Surrogate-model predictions

GaP (space group F-43m), Be migration by the interstitial mechanism, zinc-blende, charge +2 by ML-HSE06 hybrid DFT => migration barrier 0.84 eV
monoclinic Ga2O3, defect pair of a substitutional lithium impurity at the gallium site and interstitial sodium (Li(Ga)–Na(i)) by ML-estimated HSE06 hybrid DFT => binding energy (positive if they attract) (Li_Ga(0) + Na_i(+1) → Li_Ga–Na_i(+1)) 0.72 eV
wurtzite BeO (space group P6_3mc), defect pair of a substitutional gallium impurity at the beryllium site and a substitutional germanium impurity at the beryllium site (Ga(Be)–Ge(Be)) by ML-HSE06 hybrid DFT (remark: shallow levels aren't counted) => transition level above valence band (+3/+1) 4.27 eV
corundum (Al2O3), defect pair of a substitutional silicon impurity at the aluminum site and interstitial copper (Si(Al)–Cu(i)) by estimated HSE06 hybrid DFT (remark: shallow levels aren't counted) => transition level above valence band (0/-2) 7.22 eV